Estimates, from a fitted model

# ML-estimated unit-cell parameter c [Å]; ML-estimated bulk modulus [GPa]
BaNi4Sn2 (I4/mcm), 7.25 90
EuZrN2 (R-3m), 15.49 160
Ba8Sr8Bi7Cu12O39 (I4/mmm), 16.68 90
RbEuTe2 (R-3m), 20.63 25
K5Sn5S17Ni4H4N (I-4m2), 9.88 26
K2Ni3As3 (P-6m2), 11.04 40
CsIrCl6 (R-3), 12.24 12
LaGe0.46Cu0.54Mg (P-62m), 4.865 51
Mg(GaP)2 (P4/nmm), 13.30 69
LaRe2 (P6_3/mmc), 8.54 160
Cd1.8Ba0.2CoO2Cu2S2 (I4/mmm), 18.51 79
Rh2NiSi4Mg2 (I4/mmm), 8.43 140
RbAl7 (R-3m), 13.61 53